compound & method & remark & n-type Schottky barrier height [eV] \\
\hline
β-Ga$_2$O$_3$($\bar{2}$01) covered by PtSn & ML-r2SCAN with HSE06 band edges & this method failed a lab check & 0.76 \\
β-Ga$_2$O$_3$(100) covered by Ir$_2$Si & ML-r2SCAN with HSE06 band edges & this method failed a lab check & 0.54 \\
W5Si3 on Si(001), with segregated Bi & ML-r2SCAN with HSE06 band edges & this method failed a lab check & 0.50 \\
HfRu on Ge(001) & ML-r2SCAN with HSE06 band edges & this method failed a lab check & 0.47 \\
GaN(0001) covered by LaRh$_3$ & ML-r2SCAN with HSE06 band edges & this method failed a lab check & 0.93 \\
TiC on c-BN(001) & ML-r2SCAN with HSE06 band edges & this method failed a lab check & 2.46 \\
β-Ga$_2$O$_3$(001) covered by ScSe & ML-r2SCAN with HSE06 band edges & this method failed a lab check & -0.06 \\
SiGe(110) covered by Mg$_2$La & ML-r2SCAN with HSE06 band edges & this method failed a lab check & 0.63 \\
β-Ga$_2$O$_3$(100) covered by PdGa & ML-r2SCAN with HSE06 band edges & this method failed a lab check & 0.56 \\
Si(001) covered by RhGe & ML-r2SCAN with HSE06 band edges & this method failed a lab check & 0.61 \\
H-terminated diamond(001) covered by Y$_5$Ge$_3$ & ML-r2SCAN with HSE06 band edges & this method failed a lab check & 3.71 \\
ZnO(000$\bar{1}$) covered by ErAu & ML-r2SCAN with HSE06 band edges & this method failed a lab check; 4f levels left out & -0.15 \\